Properties predicted by machine learning for possibly hypothetical materials (not simulated directly):

We ran ML-r²SCAN+rVV10 on a ScPTe(100) slab (Pnma) (from the bulk band edges) and found that its ionisation energy is 3.95 eV.
We ran ML-r²SCAN on a PbMg39O40(511) slab (Fmmm) (from the bulk band edges) and found that its ionisation energy is 3.72 eV.
When a SrAl2GeO6(11-2) slab (C2/m) (from the bulk band edges) is calculated with ML-HSE06, the ionisation energy is 8.03 eV.
We ran ML-HSE06 on a Cu2Ti8O17(010) slab (P-1) (from the bulk band edges) and found that its ionisation energy is 6.46 eV.
We ran ML-r²SCAN+rVV10 on a Fr2CuBr3(101) slab (Pnma) (from the bulk band edges) and found that its ionisation energy is 3.82 eV.
We ran ML-HSE06 on a Lu2SiIBr(0001) slab (R-3m) (from the bulk band edges) and found that its ionisation energy is 4.61 eV.
When a Si3SnHg4O12(100) slab (P2/c) (from the bulk band edges) is calculated with ML-HSE06, the ionisation energy is 7.72 eV.
We ran ML-r²SCAN+U on a La4Mo3O12(1-12) slab (P-1) (from the bulk band edges) and found that its ionisation energy is 4.34 eV.
When a Mg2HgCdS4(001) slab (Pmm2) (from the bulk band edges) is calculated with ML-r²SCAN, the ionisation energy is 6.31 eV.
We ran ML-HSE06 on the (31-1) surface of BaSrPd2S4O16 (C2/c) (from the bulk band edges) and found that its ionisation energy is 7.89 eV.
We ran ML-HSE06 on an YNb4BiO9(100) slab (P21/c) (from the bulk band edges) and found that its ionisation energy is 3.56 eV.
We ran ML-HSE06 on the (010) surface of RaZn(CN2)2 (Pbca) (from the bulk band edges) and found that its ionisation energy is 5.78 eV.
When a magnesium metaphosphate(10-11) slab (P-31m) (from the bulk band edges) is calculated with ML-HSE06, the ionisation energy is 10.04 eV.
We ran ML-r²SCAN on an AsGa2S4(100) slab (P4/nnc) (from the bulk band edges) and found that its ionisation energy is 6.64 eV.
When a Be2DyTaO6(110) slab (Fm-3m) (from the bulk band edges) is calculated with ML-HSE06 (remark: 4f levels left out), the ionisation energy is 7.85 eV.
When the (11-1) surface of SiSO4 (P1) (from the bulk band edges) is calculated with ML-HSE06, the ionisation energy is 8.84 eV.
We ran ML-HSE06 on a LiAl2AsSe2(116) slab (I-4m2) (from the bulk band edges) and found that its ionisation energy is 6.16 eV.
When a Pb2WO5(001) slab (C2/m) (from the bulk band edges) is calculated with ML-HSE06, the ionisation energy is 7.45 eV.
When an AgCoS2(01-12) slab (R-3m) (from the bulk band edges) is calculated with ML-HSE06, the ionisation energy is 6.06 eV.
We ran ML-r²SCAN+U on a MgVO3(010) slab (Cmcm) (from the bulk band edges) and found that its ionisation energy is 6.37 eV.
When a Ba2MnZrS5(010) slab (Cmc21) (from the bulk band edges) is calculated with ML-HSE06, the ionisation energy is 6.53 eV.
We ran ML-HSE06 on a Ca3La2In2S2O5(0001) slab (P3m1) (from the bulk band edges) and found that its ionisation energy is 4.78 eV.
When the (0001) surface of Be5TiN4 (R3m) (from the bulk band edges) is calculated with ML-HSE06, the ionisation energy is 3.69 eV.
When the (011) surface of BeSm2NiO5 (Immm) (from the bulk band edges) is calculated with ML-r²SCAN+U (remark: 4f levels left out), the ionisation energy is 4.40 eV.